Surrogate-model predictions

compound	method	work of separation [J/m²]
WC-type MoP(10-10)/rock-salt NdTe(100) interface	ML-r²SCAN+rVV10	1.9
tetragonal Sr2Nb5O9(001)/cubic NbO(100) interface	ML-r²SCAN+rVV10	4
cubic FeNi3(111)/hexagonal NbB2(10-11) interface	ML-r²SCAN+rVV10	4.2
hexagonal SrPd5(11-21)/CaCu5-type ThIr5(0001) interface	ML-r²SCAN+rVV10	4